crystal, symmetry, case, method, "defect's deepest level, from the nearer band edge [eV]"
Cd₂Ga₂TeSe₃, Fm3̄m, arsenic atom occupying a tellurium lattice site, "ML-r²SCAN, against HSE06's band edges", 0.15
ZrTiBe₂N₄, P1̄, beryllium self-interstitial, "ML-r²SCAN, against HSE06's band edges", 0.45
Ga₂SiS, I4̄2d, copper atom occupying a gallium lattice site, "ML-r²SCAN, against HSE06's band edges", 1.0
ordered Ga₁.₇₅Al₀.₂₅O₃, P1̄, chlorine interstitial defect, "ML-r²SCAN, against HSE06's band edges", 1.8
ZnSiAs₂, I4̄2d, hydrogen interstitial defect, "ML-r²SCAN, against HSE06's band edges", 0.8
PdF2-type MgF₂, -, oxygen atom occupying a fluorine lattice site, "ML-r²SCAN, against HSE06's band edges", 4.2
pyrochlore Ca₂Ta₂O₇, -, copper interstitial defect, "ML-r²SCAN, against HSE06's band edges", 1.1
ordered In₀.₂₅Al₀.₇₅N, Pm, hafnium atom occupying an indium lattice site, "ML-r²SCAN, against HSE06's band edges", 0.47
C-type Lu₂O₃, -, hydrogen interstitial defect, "ML-r²SCAN, against HSE06's band edges", 2.2
SiC, P6₃mc, zinc atom occupying a silicon lattice site, "ML-r²SCAN, against HSE06's band edges", 1.2
Ag2ZnIn2S5, Cm, Cu on Zn's site, "ML-r²SCAN, against HSE06's band edges", 0.45
TiNiGe, F-43m, interstitial Be, "ML-r²SCAN, against HSE06's band edges", 0.17
ordered In₀.₂₅Ga₀.₇₅N, Cm, zinc atom occupying a gallium lattice site, "ML-r²SCAN, against HSE06's band edges", 0.43
SiS₂, I4̄2d, arsenic atom occupying a silicon lattice site, "ML-r²SCAN, against HSE06's band edges", 2.1
MgGeN₂, Pna2₁, rhodium atom occupying a magnesium lattice site, "ML-r²SCAN, against HSE06's band edges", 1.5
ZrRuO₄, Cmmm, magnesium atom occupying a zirconium lattice site, "ML-r²SCAN, against HSE06's band edges", 0.6
Al₂BiP, I4̄2d, hydrogen interstitial defect, "ML-r²SCAN+rVV10, against HSE06's band edges", 0.5
K3Ca3AlP4, P63mc, Cd on Al's site, "ML-r²SCAN, against HSE06's band edges", 0.40
ordered CdTe₀.₅Se₀.₅, P4̄m2, copper atom occupying a cadmium lattice site, "ML-r²SCAN+rVV10, against HSE06's band edges", 0.5
ordered Mg₀.₅Zn₀.₅Se, Pmn2₁, silver atom occupying a magnesium lattice site, "ML-r²SCAN+rVV10, against HSE06's band edges", 1.1
LiNi2P3O10, P21/c, Si on P's site, "ML-r²SCAN, against HSE06's band edges", 1.6
Zn₂Be₃Te₅, Cmc2₁, oxygen interstitial defect, "ML-r²SCAN, against HSE06's band edges", 0.7
MgHgZn₂Se₄, I4̄2m, fluorine interstitial defect, "ML-r²SCAN+rVV10, against HSE06's band edges", 0.5
V₂O₅, C2/m, niobium atom occupying a vanadium lattice site, "ML-r²SCAN+rVV10, against HSE06's band edges", 0.8
BaSn₃O₄, P6̄2c, sodium interstitial defect, "ML-r²SCAN, against HSE06's band edges", 0.49
ZnCN₂, I4̄2d, sodium interstitial defect, "ML-r²SCAN, against HSE06's band edges", 1.2
Sn₂Te₅, C2/m, oxygen interstitial defect, "ML-r²SCAN+rVV10, against HSE06's band edges", 0.13
chalcopyrite ZnGeN₂, -, zinc monovacancy, "ML-r²SCAN, against HSE06's band edges", 1.1
Sr5Ge2N6, P212121, Zn on Sr's site, "ML-r²SCAN, against HSE06's band edges", 0.5
Sr₆HfO₈, Fm3̄m, sodium atom occupying a strontium lattice site, "ML-r²SCAN, against HSE06's band edges", 1.1
GeNb₂O₆, C2/c, titanium atom occupying a niobium lattice site, "ML-r²SCAN, against HSE06's band edges", 0.8
AgInS2, Pna21, V on In's site, "ML-r²SCAN, against HSE06's band edges", 0.5